Approximate values from a learned model for real and hypothetical materials (not calculations)

Within ML-r2SCAN+rVV10, DyTe6As9S (#166) is found to have an elastic constant (C44) of 25.1 GPa.
In2CdS4 (#111) was studied in ML-r2SCAN+rVV10 and r2SCAN, where its elastic constant (C33) equals 50 GPa.
Within ML-r2SCAN shifted to the HSE06 gap, UCuRbS3 (#63) is found to have a birefringence at 589 nm of 0.54.
Within ML-r²SCAN, Ga3Fe4Y (#51) is found to have a sunlight absorbed by an opaque piece of 41.5 %.
Within ML-r2SCAN+rVV10 shifted to the HSE06 gap, In2Zn5Te8 (#5) is found to have a direct absorption at 589 nm of 2.8 per μm.
Within ML-r²SCAN, Al3Ir2Mg (#65) is found to have a wavelength (dip in reflectance) of 442 nm.
Within ML-r²SCAN, Ca2Ba13 (#2) is found to have a resistivity times mean free path along best axis of 58.3 ×10⁻¹⁶ Ω m².
TaMnB4 (P6/mmm) was studied in ML-r²SCAN, where its size of the spin polarisation at Fermi level equals 12.1 %.